MnLaAsO6 (P312)
functional: ML-r2SCAN+U
electron effective mass along c: 9.4 m_0

Ni3Rb2F8 (C2/m)
functional: ML-r2SCAN+U
electron effective mass along c: 12.3 m_0